Estimates for ideal, clean interfaces

Within ML-predicted r²SCAN+rVV10, P63/mmc Ti(10-11) on P4/mmm MnPd(001) is found to have a work of separation of 4.46 J/m². Within ML-predicted r²SCAN+rVV10, Ccce AuSn4(110) on P63/mmc AuSn(10-11) is found to have a work of separation of 1.2 J/m².